Estimated by a model fitted to DFT

Si-I, nearest-neighbour pair of an extra Be atom between lattice sites and Ni at an interstitial site
functional: ML-estimated HSE06
fixed-charge binding energy (q = 0): 0.41 eV